Crystal & Symmetry & System & Theory & Remark & Result \\
\hline
RbUO2(SeO3)Cl(011) surface & P21/c, #14 & from the bulk band edges & ML-HSE & - & ionization energy 8.2 eV \\
TaW2Pt2(112) surface & P4/mmm, #123 & - & ML-r²SCAN & - & work function 4.6 eV \\
interface of Ca0.5Pb0.5HfO3 with PbTiO3 (substrate: Ca0.5Pb0.5Zr0.5Sn0.5O3(001)) & - & - & an ML model of a dielectric-dependent hybrid with spin–orbit coupling & this method failed a lab check & hole barrier from the first layer into the second -0.1 eV \\
P42/nmc HgI2(001) on Cmcm Gd3NbO7(010) & - & - & ML-r²SCAN+rVV10 & this method failed a lab check & work of separation 0.4 J/m² \\
CdSn2As2 & R-3m, #166 & - & ML-r²SCAN & - & plasma frequency 4.7 eV \\
ZrW2 (110) (Fd-3m)/CdS (10-10) (P63mc) contact & - & - & ML-r²SCAN+rVV10 with HSE06 band edges & this method failed a lab check & electron barrier 0.1 eV \\
Ca2CoHfO6(10-1) surface & P21/c, #14 & - & ML-r²SCAN & - & adsorption energy of H2O by r2SCAN -1.2 eV \\
interface of β-Al0.75Ga1.25O3 with β-AlGaO3 (substrate: β-Al0.25Ga1.75O3(−201)) & - & - & an ML model of a dielectric-dependent hybrid with spin–orbit coupling & this method failed a lab check & hole barrier from the first layer into the second 0.1 eV \\
Mg3H4O & I4/m, #87 & - & ML-HSE & - & estimated band gap 5.2 eV \\
Zn3Sn2Te5 & Cm, #8 & - & ML-r²SCAN+rVV10 & - & shear modulus 18 GPa \\
Y2(SO4)3 & C2/c, #15 & O interstitial & ML-HSE & further charges may be stable & transition level above valence band (+1/0) 1.6 eV \\
Ba2Ra6Sc3Ta4InO24 & Fm-3m & - & ML-HSE & - & estimated band gap 5.0 eV \\
Zr9Ti3SiPb12O38 & R-3 & - & ML-HSE & - & electronic permittivity 5.3 \\
Mo2B (101) (I4/mcm)/ZnSnF6 (01-12) (R-3) contact & - & - & ML-r²SCAN+rVV10 with HSE06 band edges & this method failed a lab check & electron barrier 0.4 eV \\
La2NiMnO6 & C2/m, #12 & - & ML-HSE & - & estimated band gap 2.7 eV \\
CuZnTiP6S18 & P1 & - & ML-r²SCAN+U & - & mean electron mass 11 m_e \\
Mo5Si3 contact on AlGaAs2 (001) & - & - & ML-r²SCAN & - & interface energy 1.6 J/m² \\
FeSb2(101) surface & Pnnm, #58 & - & ML-r²SCAN & - & work function 4.6 eV \\
CsRbTiTe3 & C2/m, #12 & absolute temperature 300 K & ML-r²SCAN+rVV10 & - & isotopically pure lattice thermal conductivity 0.3 W/(m K) \\
interface of AlAs0.4375Sb0.5625 with Hg0.375Zn0.625S0.0625Se0.9375 (substrate: InP(001)) & - & - & ML-HSE06 with spin–orbit coupling & this method failed a lab check & electron barrier from the first layer into the second -1.1 eV \\
Ag2CuInSe4 & I-42m & Ag migration by the vacancy mechanism, path: the easiest & ML-r²SCAN+rVV10 on a learned potential's paths & - & migration barrier 0.4 eV \\
glassy Si–B–Mg–Al–O–N (29.4 at.% Si, 5.5 at.% B, 3.8 at.% Mg, 3.4 at.% Al, 22.6 at.% O and 35.4 at.% N) & - & - & ML-r²SCAN+rVV10 & a learned potential made the glass & density 2.8 g/cm³ \\
TlZrSe2 & I41/amd, #141 & - & ML-r²SCAN & - & shear modulus 26 GPa \\
Th5SiSe5 & C2/m, #12 & - & ML-r²SCAN & - & estimated band gap 0.0 eV \\